Machine-learning estimates for real and hypothetical materials:

[ML-r2SCAN+rVV10] Y7Sc8In2Te46 (#59): plasma frequency ωp = 2.6 eV
[ML-r2SCAN+rVV10 with HSE06 band edges] copper vanadium telluride (#120), S incorporated on the Te sublattice (S_Te), growth conditions most conducive to defect formation (remark: further charges may be stable): formation energy for EF in the middle of the band gap = 0.3 eV